# ML estimates for possibly hypothetical materials

[ML-r²SCAN+rVV10] Cu (111) coating on RuB₂ (210) (remark: this method failed a lab check): ideal work of separation = 3.18 J m⁻²
[ML-r²SCAN+rVV10] Cd(0001) on Nb2C(01−12) (anti-CdI2 structure) (remark: this method failed a lab check): ideal work of separation = 2.51 J m⁻²
[ML-r²SCAN+rVV10] Ta(110) on Pt2Si(100) (ThH2 structure) (remark: this method failed a lab check): ideal work of separation = 4.44 J m⁻²
[ML-r²SCAN+rVV10] Co(0001) on SrMoO3(110) (cubic perovskite structure) (remark: this method failed a lab check): ideal work of separation = 2.08 J m⁻²
[ML-r²SCAN+rVV10] Sr (001) coating on La₂SiO₅ (1̄01) (remark: this method failed a lab check): ideal work of separation = 0.78 J m⁻²
[ML-r²SCAN+rVV10] Au (001) coating on RuO₂ (101) (remark: this method failed a lab check): ideal work of separation = 1.27 J m⁻²
[ML-r²SCAN+rVV10] Ir(001) on Hf-ended HfB2(0001) (aluminium diboride structure) (remark: this method failed a lab check): ideal work of separation = 6.57 J m⁻²
[ML-r²SCAN+rVV10] Bi (0001) coating on ZnF₂ (110) (remark: this method failed a lab check): ideal work of separation = 0.34 J m⁻²